All values below are estimates from a machine-learned model of what the named method would give, not calculations or measurements. Some random noise has been added.

Density functional theory with surrogate r2SCAN puts the film-substrate work of separation (including relaxation, with the impurity remaining on the surface where it is more stable) for Cu(111) on B-ended aluminium diboride-type TaB2(0001) with B at an areal density of 6.7 nm^-2 where the two meet (remark: not checked against measurements) at about 2.1 J/m2.
In the surrogate r2SCAN description of one Bi atom in place of a host Si atom at the interface of Si(001) with an overlayer of amorphous Hf0.5Zr0.5O1.45N0.36 (remark: an idealized interface; a learned potential made the glass), the bulk-to-interface segregation energy is -1.08 eV.
Question: For a single S interstitial at the interface that Si(111) forms with Pd2Ge (remark: an idealized interface), what is the interfacial segregation energy (energy at the preferred interface site, taking the semiconductor interior as zero) in surrogate r2SCAN? Answer: -0.7 eV.
We report the surrogate r2SCAN dopant segregation energy for the Cu interstitial at the plane of contact between Zr2Si and Ge(001) (remark: an idealized interface) as -1.74 eV.
The surrogate r2SCAN data give the segregation energy (energy change on moving the dopant from inside the semiconductor to its most stable interface site) for an interstitial Mo atom at the plane of contact between Hf and Si(001) (remark: an idealized interface) as about -2.1 eV.
Q: What is the surrogate r2SCAN interface segregation energy (lowest-energy interface site minus semiconductor bulk site) for an interface between TiSi and Ge(111) containing Zn on a host lattice site (remark: an idealized interface)? A: about -0.8 eV.
The defect-pair binding energy for the nearest-neighbour configuration of the C monovacancy and Cd on the Si sublattice in SiC (F-43m) (remark: all defects neutral), according to surrogate HSE06, is about 4.4 eV.
Q: What is the surrogate HSE06 total binding energy (neutral cluster relative to all its separate neutral parts, positive if bound) for a complex of one vacancy and four B on adjoining lattice sites in germanium? A: 0.5 eV.
Going by surrogate r2SCAN, the segregation energy (dopant energy at the best interface site minus that inside the semiconductor) for substitutional Bi on the Ge site sitting between the Sc3Si5 (AlB2 type with ordered vacancies) film and the Ge(001) surface (remark: an idealized interface) should be -1.4 eV.
Note on Cr substituting for Si paired with substitutional Pt on the Ge site at nearest-neighbour distance in SiGe: pair binding energy (neutral charge states, negative if unbound) with surrogate HSE06 is 0.6 eV.
Density functional theory with surrogate HSE06 puts the neutral-pair binding energy for one H atom in an interstitial position directly beside a single Mn interstitial in SiC (P63mc) at 1.73 eV.
Question: For Ti occupying one C site in the first coordination shell of substitutional Cu in C (remark: all defects neutral), what is the pairwise binding energy in surrogate HSE06? Answer: 1.7 eV.
At the surrogate HSE06 level, the binding energy (neutral pair relative to its separate neutral parts, positive if bound) for substitutional Bi on the Ga site next to C occupying one N site in GaN is 4.0 eV.
Evaluating the work of adhesion (energy per area to part the interface into relaxed surfaces, leaving the impurity where the energy is lower) for W-ended WC(0001) (tungsten carbide structure) covered first with 6.8e14 atoms/cm² of N and then with Ag(001) (remark: this method has passed no lab check, and failed one on pairs that react) with surrogate r2SCAN+rVV10 gives 1.84 J/m².
For reference, the surrogate HSE06 pair binding energy (energy of the isolated neutral defects minus that of the neutral pair) for the nearest-neighbour pair of the Be_Si substitutional defect and W at an interstitial site in 4H-SiC is 4.9 eV.
Density functional theory with surrogate r2SCAN puts the segregation energy (final minus initial energy as the dopant leaves the semiconductor interior for the best interface site) for the Bi_Ge substitutional defect at the plane of contact between ScIr2 (relaxed from COD 2310175) and Ge(111) (remark: an idealized interface) at -1.2 eV.
For the segregation energy (final minus initial energy as the dopant leaves the semiconductor interior for the best interface site) of the Co_i defect where HfN meets Si(001) (remark: an idealized interface), surrogate r2SCAN yields -1.8 eV.
Surrogate HSE06 predicts the defect binding energy (pair and separate parts all uncharged, positive means bound) for the first-neighbour pair formed by Sc at an interstitial site and Sc substituting for Ga in β-Ga2O3 to be about 0.28 eV.
